ML estimates (not first-principles results).

Within ML-DFT-r2SCAN, Na3BePdF9 [P-43m] is found to have an electron effective mass of 7.2 m_e.
TaMo2C2 [R-3m] was studied in ML-DFT-r2SCAN, where its Drude plasma energy ħΩ_p equals 5.61 eV.
Within ML-RPBE, the (110) Cu6AlSe2 surface [C2] is found to have a COOH adsorption energy (RPBE) of -0.26 eV.
the WN/GaN(000-1) contact was studied in ML-DFT-r2SCAN, where its interfacial energy γ equals -0.45 J m-2.
the (100) Lu9Bi7O16Al8 surface [Amm2] was studied in ML-DFT-r2SCAN, where its specific surface energy equals 0.95 J m-2.
Within ML-DFT-r2SCAN, GeSi4Cl2 [P-3m1] is found to have a bulk modulus B_0 of 30.6 GPa.
Fe2In3GaO9 [Cmcm] was studied in ML-r2SCAN+U, where its bulk modulus B_0 equals 192 GPa.
Within an ML model of a dielectric-dependent hybrid with spin–orbit coupling, the KNbO3/PbHf0.75Ti0.25O3 heterojunction (substrate: KTa0.5Nb0.5O3(001)) (remark: this method failed a lab check) is found to have a valence band offset (KNbO3 relative to PbHf0.75Ti0.25O3) of -0.85 eV.
Ge as a dilute alloying solute in fcc elemental rhodium was studied in ML-DFT-r2SCAN, where its ΔH_sol (elemental solute reference) equals -0.80 eV.
Within ML-DFT-r2SCAN, PtTi2O6 [P-31m] (remark: without LO-TO splitting) is found to have a maximum zone-center phonon frequency (no LO-TO splitting) of 731 cm⁻¹.
Nb2MoO6 [P2/c] was studied in ML-DFT-r2SCAN, where its electron effective mass equals 2.15 m_e.
CaGa2Al4 [P3m1] was studied in ML-DFT-r2SCAN, where its ΔH_f equals -0.19 eV/atom.
A neutral selenium vacancy defect (v(Se)) in LaCdAsSe [C2/m] (Se-rich) was studied in ML-r2SCAN+rVV10, where its formation energy equals 4.22 eV.
Within ML-DFT-r2SCAN, an amorphous SiO2–HfO2 dielectric stack incorporating a layer of Ba–Tm–O with cation fractions of 75% Ba and 25% Tm (remark: a learned potential made the glass; this method failed a lab check; the HfO2 is largely crystalline) is found to have a threshold voltage shift of -1.136 V.
K2Ga2Te3 [R32] was studied in ML-DFT-r2SCAN, where its electron effective mass equals 0.47 m_e.
Within ML-r2SCAN+rVV10, P63/mmc Ru(0001) on I4/mmm Dy2O2S(101) (remark: this method failed a lab check) is found to have a work of interfacial separation of 1.28 J m-2.
CaTi36Si17N18 [P-6m2] was studied in ML-DFT-r2SCAN, where its ΔH_f equals -1.31 eV/atom.
the (111) Al3InCo3CuPd2Pt6 surface [P4/mmm] was studied in ML-DFT-r2SCAN, where its work function equals 4.66 eV.
Ti6GaC3 [P2_1/m] was studied in ML-DFT-r2SCAN, where its Drude plasma energy ħΩ_p equals 2.11 eV.
Within ML-DFT-r2SCAN, V11Mo [Immm] is found to have a ΔH_f of -0.02 eV/atom.
AcBS3 [Pna2_1] was studied in ML-DFT-r2SCAN, where its high-frequency dielectric constant equals 5.31.
Within ML-DFT-r2SCAN, an amorphous SiO2–HfO2 dielectric stack incorporating a layer of Be–Li–O with cation fractions of 50% Be and 50% Li (remark: a learned potential made the glass; this method failed a lab check; the HfO2 is largely crystalline) is found to have a threshold voltage shift of -0.450 V.
Within ML-DFT-r2SCAN, Mg8Ag2Sn [C2/m] is found to have a ΔH_f of -0.09 eV/atom.
Within ML-r2SCAN and r2SCAN+rVV10, BiSbSe3 [P2_1/m] is found to have a high-frequency dielectric constant of 15.5.